Machine-learning estimates, not calculations

compound	system	method	binding energy of the pair in charge state -2 [eV]
monoclinic ZrO2	nearest-neighbour configuration of the B-on-Zr substitution and one F atom in place of a host O atom	ML-predicted HSE06	1.03